Formula	Space group	Case	Functional	Remark	(0/-) charge transition level above the VBM [eV]
AlV3S9	C2/c	Al on V's site	ML-DFT-HSE06	further charges may be stable	0.68
Al4AsP3	Pmn21	C on P's site	ML-DFT-HSE06	further charges may be stable	0.07
InGaP2	P-4m2	interstitial P	ML-DFT-HSE06	further charges may be stable	1.24
Mg4Al2Te7	P21	C on Te's site	ML-r2SCAN+rVV10 with HSE06 band edges	further charges may be stable	0.70
RbK2InBi2	Ibam	Pm dopant on a K site	ML-DD-RSH-CAM	further charges may be stable; 4f levels left out	1.13
Hf2TiZnCd2HgS10	P21	Zn vacancy defect	ML-DD-RSH-CAM	further charges may be stable	0.90
Ta2Pt3Se8	Pbam	Mn dopant on a Ta site	ML-DFT-HSE06	further charges may be stable	0.49
Lu5AlS9	P-1	Al antisite on the Lu site	ML-DFT-HSE06	further charges may be stable	3.01
Cu2GaAlSe2S2	C2	F dopant on a Ga site	ML-r2SCAN with HSE06 band edges	further charges may be stable	0.64
GaAl2P3	Imm2	P vacancy defect	ML-DD-RSH-CAM	further charges may be stable	1.68
MgSiP2	I-42d	interstitial Si	ML-DFT-HSE06	further charges may be stable	1.94
BaRaMg2S2Se2	P3m1	Se vacancy	ML-DFT-HSE06	further charges may be stable	3.24
AuPO4	P-1	Al dopant on an Au site	ML-DD-RSH-CAM	further charges may be stable	3.85
Al2Si2O7	C2/c	As on O's site	ML-r2SCAN with HSE06 band edges	further charges may be stable	4.08
Cd3Se2S	Cc	O dopant on a S site	ML-r2SCAN+rVV10 with HSE06 band edges	further charges may be stable	2.25
CdAl2Se4	I-4	Al vacancy defect	ML-r2SCAN+rVV10 with HSE06 band edges	further charges may be stable	1.28